Estimates for ideal, clean interfaces

estimated r2SCAN+rVV10 predicts that Y4C5(110) (Pbam) with an YSi2(103) (I41/amd) overlayer has an interface separation energy of 1.66 J/m². estimated r2SCAN+rVV10 predicts that Y3Ge4(001) (Cmcm) with an IrSi(010) (Pnma) overlayer has an interface separation energy of 2.6 J/m². estimated r2SCAN+rVV10 gives TiSi2(010) (Cmcm) with a Ti5Se4(110) (I4/m) overlayer an interface separation energy of 2.06 J/m². estimated r2SCAN+rVV10 predicts that MgAs4(101) (P41212) with a LaCd(100) (Pm-3m) overlayer (remark: this method failed a lab check: work of separation) has an interface separation energy of 2.72 J/m².